Rough figures, taken from calculations and perturbed at random.

The predicted binding energy (positive if they attract) (between neutral defects) for the S(Si)–Sn(Si) pair in c-silicon, using approximate HSE06, is 0.62 eV.
If approximate HSE06 is used for the Ba(Hf)–C(O) pair in monoclinic hafnium dioxide (P2_1/c, No. 14) (remark: the host may rearrange around Ba_Hf–C_O(+6); Ba_Hf–C_O(+6) may not be converged), the resulting metastable transition level below conduction band (+6/+5) is about 5.26 eV.
For the Ta(Hf)–Y(Hf) pair in HZO (Pc, No. 7, chemically ordered alloy) (remark: some electrons of Ta_Hf–Y_Hf(-4) may be the host's own), the approximate HSE06 metastable transition level below conduction band (-3/-4) is 0.51 eV.
Property: segregation energy (from the interior of Si); system: interstitial Cu at the Si0.75Ge0.25/Si(110) interface (areal density 1.19 × 10¹⁴ cm⁻²) (remark: the alloy is an ordered stand-in); approximate r2SCAN value: 0.00 eV.
Approximate r2SCAN+rVV10 with HSE06 band edges predicts the electron barrier for Pm-3m YPt3(111) on Fm-3m SrCl2(111) (remark: this method failed a lab check: a barrier's change between two metals on one substrate) to be 2.32 eV.
